Estimates, from a fitted model

For each compound: ML-estimated band gap [eV]; ML-estimated thermal conductivity [W/(cm K)]; ML-estimated atomic volume Ω [Å³]; ML-estimated bulk modulus [GPa]; ML-estimated Debye temperature [K]
Fe0.3Mn0.7O, 2.9 0.0435 11.0 141 467
Sb0.06Bi1.94Te3, 0.17 0.0137 34 34.7 161
Sr3Sb1.06N0.9409Nb0.0291O0.05, 1.1 0.0165 28 52 285
CeIn3Te6, 0.67 0.0066 33 31.6 166
BaFe2Sb0.05S1.95O, 0.68 0.0152 20 54 270
BiRb2NO5, 3.1 0.0076 18.4 24.2 190
RuSi0.57Ge0.43 (P213), 0.21 0.068 13.4 197 440
Ba0.4Mg0.6ZrN2, 2.3 0.0435 14.5 125 454
Ru2MgSr3O9, 1.2 0.0283 12.5 132 448
NaCd0.69Ge1.31O4, 3.9 0.0314 13.5 73 375
Cs1.98K0.02TeCl6, 2.8 0.0050 32 13.0 141
Eu2S3, 1.7 0.0192 22 81 264
KEuCeSe4, 1.2 0.0118 29 37.1 177
CuBiClO2, 1.7 0.0164 16.5 57 245
Mn0.8Mg0.2Al2Te4, 2.1 0.0180 31 32.2 196
In2AgPSe2 (I-4m2), 1.1 0.0143 27 51 200
Bi0.3Au0.7I3, 1.1 0.00373 40 13.6 100
Fe1.7Ga0.3O3, 2.2 0.076 10.3 207 581
ErMoClO4, 3.3 0.0305 16.8 66 291
KRb2NbS4, 3.1 0.0093 31 17.8 174
Na0.2Li0.8CuO (I4/mmm), 2.4 0.0239 12.1 61 366
InAs0.61Sb0.39, 0.13 0.079 30 55 226
AgTa0.64Nb0.36O3, 2.9 0.0196 12.2 158 362
CuCaSF, 3.2 0.0199 15.5 81 380